Surrogate-model predictions

We ran ML-r2SCAN+rVV10 on Pt$_6$Si$_5$(001) on top of GaS(0001) (remark: this method failed a lab check: work of separation) and found that its ideal work of separation is 0.9 J/m^2.
We ran ML-r2SCAN+rVV10 on P63mc CuI(11-20) on P3121 GeO2(10-11) and found that its ideal work of separation is 0.3 J/m^2.
When ScPt(110) on top of Nb$_3$Sn(110) is calculated with ML-r2SCAN+rVV10, the ideal work of separation is 3.4 J/m^2.
We ran ML-r2SCAN+rVV10 on Ca$_2$SnO$_4$(101) on top of AgScO$_2$(01$\bar{1}$2) and found that its ideal work of separation is 1.3 J/m^2.